ML estimates.

We ran ML-r2SCAN meta-GGA on orthorhombic CrBiMo4O15 (Cmmm, no. 65) and found that its bandwidth of spin-wave excitations is 9 meV.
When V-ended V2AlC(0001) with a Pb(001) overlayer is calculated with ML-r2SCAN+rVV10 (remark: this method failed a lab check), the θc is 0 °.
When orthorhombic Y3WO7 (C222_1, no. 20) is calculated with ML-r2SCAN+U and HSE06, the max. longitudinal piezo coefficient d is 0 pC/N.
We ran ML-r2SCAN meta-GGA on tetragonal Ti2C (I4_1/amd, no. 141) and found that its interband ε2 at 1.5 eV is 21.
When a-In0.57La0.43O1.5 is calculated with ML-r2SCAN+rVV10 (remark: a learned potential made the glass), the mean coordination of the cations is 5.8.
We ran ML-r2SCAN meta-GGA on FeCrV2O8 (P212121) (at 300 K) and found that its lattice thermal diffusivity is 1.8 mm²/s.
We ran ML-r2SCAN meta-GGA on K8Rb8Cl7O4F (P3m1) and found that its strongest infrared line wavenumber is 254 cm⁻¹.
We ran ML-GW (G₀W₀@r2SCAN) on Rb2SnAs2 (Ibam) and found that its estimated smallest direct gap including spin–orbit coupling (SOC) is 2.1 eV.
When triclinic BiGa3Se6 (P1, no. 1) is calculated with ML-r2SCAN + spin-orbit coupling, the bandgap (r2SCAN, SOC included) is 1.5 eV.
We ran ML-r2SCAN meta-GGA on tetragonal TiMn15Li14H16 (P4, no. 75) and found that its net magnetization is 0.00 μ_B/atom.
We ran ML-r2SCAN+rVV10 on a film of FeB(210) on AuZn(110) and found that its contact potential difference (CPD) is 0.2 eV.
When orthorhombic CaInGe (Cmcm, no. 63) is calculated with ML-r2SCAN meta-GGA, the CIELAB lightness L* is 80.
When MgCl2(0001) on top of InGaAs2(001) [zincblende (100)], lattice match 2 is calculated with ML-r2SCAN+rVV10 with HSE06 band edges, the conduction band lineup (MgCl2 measured from InGaAs2) is 1.8 eV.
When InIrB (P4/nmm) is calculated with ML-r2SCAN meta-GGA, the imaginary relative permittivity (2nk) at 633 nm is 17.
We ran ML-r2SCAN+rVV10 on B6H4CsN4S2 (C2/c) and found that its isochoric specific heat capacity (298 K) is 0.61 J/g·K.
We ran ML-r2SCAN meta-GGA on tetragonal ordered Hf1.5Zr0.5Au (P4mm, no. 99) and found that its elastic tensor component C11 is 216 GPa.
When monoclinic La2GaBCl3 (P2/m, no. 10) is calculated with ML-r2SCAN meta-GGA, the interband ε2 at 1 eV is 4.3.
We ran ML-r2SCAN meta-GGA on Sr2PN2 (C2/m) and found that its estimated band gap volume deformation potential is 0.5 eV.
We ran ML-r2SCAN+rVV10 on triclinic AgZn3GaS5 (P1, no. 1) and found that its binding energy per atom relative to free atoms (SOC included) is 3.5 eV atom⁻¹.
We ran ML-r2SCAN meta-GGA on orthorhombic Li4Ca9Al23Ga6 (Pmmm, no. 47) and found that its binding energy per atom relative to free atoms (SOC included) is 3.3 eV atom⁻¹.
We ran ML-r2SCAN+rVV10 on Ge19H28C19O4 (P-1) and found that its E_coh per atom is 4.5 eV atom⁻¹.
We ran ML-r2SCAN meta-GGA on tetragonal Sc5UNi4 (P4/mmm, no. 123) and found that its interband ε2 at 5 eV is 9.
When a film of TaB2(10-12) on CoGe(100), lattice match 4 is calculated with ML-r2SCAN+rVV10, the shortest interatomic distance across the interface is 2.1 Å.
We ran ML-r2SCAN+rVV10 shifted to the HSE06 gap on triclinic Cs2Hg3Pb2S8 (P-1, no. 2) and found that its direct absorption coefficient at 589 nm is 0 per μm.